Calculated results with some random noise added

We ran approximate HSE06 on the nearest-neighbour configuration of Ga at a site normally held by Si and substitutional Au on the Si site in silicon and found that its transition level for 0/-1 relative to the VBM is 0.61 eV.